ML-HSE06, on the structure from r2SCAN+U predicts that TlFeO(CO3) [Pca21] has an electronic permittivity of 4.04.
ML-DFT-HSE06 gives interstitial B in trinickel diborate [Pnnm] (remark: further charges may be stable) a transition level above valence band (0/-1) of 3.84 eV.
ML-DFT-r2SCAN gives a neutral O-site vacancy in selenious anhydride [P212121] (O-rich) a formation energy of 1.85 eV.
ML-DFT-r2SCAN predicts that the Si impurity in Ni at T = 500 K has a free energy of segregation to grain boundaries of -0.41 eV.
ML-r2SCAN+rVV10 with HSE06 band edges predicts that rhombohedral KPrTe2(10-14) grown on cubic KMgF3(110) (remark: 4f levels left out) has a valence offset (film less substrate) of 6.00 eV.
ML-r2SCAN+rVV10 predicts that Mg5Ge4Se14 [C2/m] has a bulk modulus of 30.0 GPa.
an ML model of a learned potential predicts that a-SiAsSeS (atomic ratio Si:As:Se:S = 14:17:61:8) has a density of 3.54 g/cm³.
ML-DFT-r2SCAN gives TcFe2 [Cmcm] a bulk modulus of 195 GPa.
ML-DFT-r2SCAN gives Sm4Si2O7Se3 [I41/amd] a hole mass of 1.50 m_e.
ML-r2SCAN and r2SCAN+rVV10 gives BaIn2Se4 [Imma] a static dielectric constant of 13.5.
ML-r2SCAN+rVV10 with HSE06 band edges gives a rhombohedral PtCoO2(0001) contact to hexagonal GaN(11-20) (remark: this method failed a lab check) an electron barrier of 1.39 eV.
an ML model of a learned potential gives amorphous As25Sb10Ge5Te51Se9 a density of 5.38 g/cm³.
ML-DFT-r2SCAN predicts that the Y5Si3/CdTe(001) contact has an interface energy of -0.76 J/m².
ML-DFT-PBEsol gives La2BaTiO6 [P-1] a bulk modulus of 96 GPa.
ML-r2SCAN+rVV10 predicts that a-P–Al–Zr–O (17.2 at.% P, 8.3 at.% Al, 6.4 at.% Zr and 68.2 at.% O) (remark: a learned potential made the glass) has a density of 3.03 g/cm³.
ML-DFT-r2SCAN predicts that the RhSi/GaP(100) contact has an interface energy of 1.35 J/m².
ML-r2SCAN+rVV10 gives the (001) surface of Ba11HfAs2Se10 [P1] (from the bulk band edges) an ionization energy of 3.66 eV.
ML-r2SCAN with HSE06 band edges gives At on the S site in sodium monosulfide [Fm-3m] (remark: further charges may be stable) a transition level above valence band (+1/0) of 3.37 eV.
ML-r2SCAN+U gives Cs3CoCl5 [Pnma] an electron effective mass of 48 electron masses.
ML-DFT-r2SCAN gives a-Zn–Si–W–O (19.3 at.% Zn, 9.6 at.% Si, 8.1 at.% W and 63 at.% O) (remark: a learned potential made the glass) a static dielectric constant of 9.3.
ML-r2SCAN with HSE06 band edges gives Rb on the Ba site in tribarium silicate [I4/mcm] (in the growth that favours it most) (remark: further charges may be stable) a formation energy with Fermi level in mid gap of -1.12 eV.
ML-DFT-r2SCAN gives Rh and Sr on each other's sites in BaSrRhP [Amm2] (charge: 0) an energy to exchange two nearby atoms of 4.03 eV.
ML-DFT-r2SCAN gives paired Eu-on-Si and Si-on-Eu antisites in Eu6SiO8 [Fm-3m] (charge: 0) an energy to exchange two nearby atoms of 3.37 eV.
ML-r2SCAN with HSE06 band edges gives La on the Ca site in Ca3Al2N4 [C2/c] (in the growth that favours it most) (remark: further charges may be stable) a formation energy with Fermi level in mid gap of 0.27 eV.